# Predictions of a model fitted to DFT (not calculations)

Calculations on Li2CeIn3Ag3Br18 [P63mc] with ML-hybrid DFT (HSE06) yield an estimated Eg of 1.46 eV.
Calculations on orthorhombic Rb2HgCa2Te4 [I222] with ML-G0W0 with spin-orbit coupling yield an estimated Eg of 2.74 eV.
With ML-hybrid DFT (HSE06), we obtain for triclinic K2Au2IF15 [P1] an estimated Eg of 4.07 eV.
With ML-hybrid DFT (HSE06), we obtain for LiSmUO5 [C2/c] (remark: 4f levels left out) an estimated Eg of 3.91 eV.
With ML-GW (G0W0@r²SCAN), we obtain for tetragonal LaMg2MnCu2Te10W2 [I-42d] an estimated Eg of 0.70 eV.
Calculations on rhombohedral Cu5As2 [R-3m] with ML-hybrid DFT (HSE06) yield an estimated Eg of 0.00 eV.
With ML-hybrid DFT (HSE06), we obtain for Ag2Mg22N7F25 [P4/mmm] an estimated Eg of 3.23 eV.
With ML-hybrid DFT (HSE06), we obtain for trigonal RbCaLaCl6 [P-31c] an estimated Eg of 6.77 eV.
With ML-hybrid DFT (HSE06), we obtain for cubic Hf3PoTe8 [Pm-3m] an estimated Eg of 0.31 eV.
With ML-HSE06 with spin-orbit coupling, we obtain for tetragonal Gd5Ni2Sb [I4/mcm] an estimated Eg of 0.00 eV.
Calculations on orthorhombic NaAlAs2S6 [Fdd2] with ML-hybrid DFT (HSE06) yield an estimated Eg of 3.21 eV.
Calculations on monoclinic RaMn(AsO4)2 [C2/m] with ML-hybrid DFT (HSE06) yield an estimated Eg of 3.57 eV.